ML estimates (not calculations):

With ML-DFT (r2SCAN), we obtain for Zr6Rh5Ir (space group Immm) a ħω_p of 5.2 eV.
With ML-DFT (r2SCAN), we obtain for MgAu₄Al₂ (space group P6₃/mmc) a ħω_p of 6.5 eV.
Calculations on Mg₄Pd₃ (space group R3̄) with ML-DFT (r2SCAN) yield a ħω_p of 6.0 eV.
With ML-DFT (r2SCAN), we obtain for PdLiAuSn (space group F4̄3m) a ħω_p of 7.7 eV.